ML estimates (not simulated directly):

Crystal & Space group & System & Theory & Ionization potential [eV] \\
\hline
RaMg$_{2}$O$_{3}$ & Immm, #71 & (010) facet & ML-r2SCAN & 4.09 \\
BSeBr & Pca21 & (010) surface & ML-r2SCAN+rVV10 & 6.35 \\
CaTa$_{2}$N$_{4}$ & Ama2, #40 & (100) facet & ML-r2SCAN+D4 & 3.48 \\
Sc$_{2}$Ti$_{4}$GeO$_{13}$ & P1, #1 & (100) facet & ML-r2SCAN & 7.48 \\
Ba$_{3}$MoO$_{6}$ & P2$_{1}$/c, #14 & (112) facet & ML-r2SCAN & 4.97 \\
LiZnP & F-43m & (111) surface & ML-r2SCAN+rVV10 & 3.69 \\
Mg2Si2AsP3 & C2 & (30-1) surface & ML-r2SCAN & 5.47 \\
NaAl$_{3}$O$_{6}$H$_{2}$ & R$\bar{3}$m, #166 & (10$\bar{1}$4) facet & ML-r2SCAN & 5.82 \\
CsAg2CdInS4 & P2/c & (100) surface & ML-r2SCAN+rVV10 & 3.96 \\
SrPbO$_{3}$ & P$\bar{1}$, #2 & (001) facet & ML-r2SCAN & 5.38 \\
SrWSiN$_{4}$ & P1, #1 & (10$\bar{1}$) facet & ML-r2SCAN+rVV10 & 4.78 \\
Be$_{15}$CoO$_{16}$ & Cm, #8 & (110) facet & ML-r2SCAN & 5.13 \\
Gd$_{2}$Mg$_{2}$O$_{5}$ & Cmcm, #63 & (100) facet & ML-r2SCAN & 4.95 \\
MgAl$_{3}$GeN$_{5}$ & Cmm2, #35 & (112) facet & ML-r2SCAN & 5.29 \\
AgYS$_{2}$ & P$\bar{4}$m2, #115 & (001) facet & ML-r2SCAN+rVV10 & 5.79 \\
Cs$_{3}$Ga$_{3}$OTe$_{4}$S & P$\bar{1}$, #2 & (111) facet & ML-r2SCAN & 4.44 \\
Ga$_{3}$AlN$_{4}$ & I$\bar{4}$2m, #121 & (102) facet & ML-r2SCAN & 5.88 \\
HgSn2I4 & R-3m & (01-15) surface & ML-r2SCAN+rVV10 & 5.65 \\
KMnBeNbCu4S8 & Pmn21 & (010) surface & ML-r2SCAN & 4.59 \\
InGaS$_{3}$ & R3m, #160 & (11$\bar{2}$0) facet & ML-r2SCAN+rVV10 & 6.44 \\
Mg$_{2}$HgZn$_{2}$S$_{5}$ & I$\bar{4}$m2, #119 & (100) facet & ML-r2SCAN & 6.29 \\
NaSrCaSiO$_{4}$F & Ima2, #46 & (010) facet & ML-r2SCAN & 4.76 \\
Sr$_{2}$ScAsO$_{6}$ & Fm$\bar{3}$m, #225 & (331) facet & ML-r2SCAN & 5.44 \\
In$_{2}$V$_{2}$O$_{7}$ & P$\bar{1}$, #2 & (1$\bar{1}$1) facet & ML-r2SCAN & 5.16 \\
GeNb$_{2}$O$_{7}$ & C2/c, #15 & (110) facet & ML-r2SCAN+rVV10 & 8.24 \\
ZrOSe & P$\bar{6}$2m, #189 & (10$\bar{1}$0) facet & ML-r2SCAN & 6.09 \\
Y$_{2}$Cu$_{2}$Ti$_{3}$O$_{10}$ & Cmce, #64 & (010) facet & ML-r2SCAN & 5.67 \\
Ti$_{6}$Sn$_{7}$O$_{26}$ & P2$_{1}$, #4 & (113) facet & ML-r2SCAN & 7.53 \\
CaTiN$_{2}$ & P4/nmm, #129 & (001) facet & ML-r2SCAN+rVV10 & 3.22 \\
Ca$_{2}$As$_{2}$O$_{7}$ & P$\bar{1}$, #2 & (100) facet & ML-r2SCAN+rVV10 & 7.45 \\
Ag$_{2}$Zn$_{2}$O$_{5}$ & P2$_{1}$/c, #14 & (001) facet & ML-r2SCAN+rVV10 & 6.47 \\
RuS$_{2}$ & P2/c, #13 & (010) facet & ML-r2SCAN+rVV10 & 5.09 \\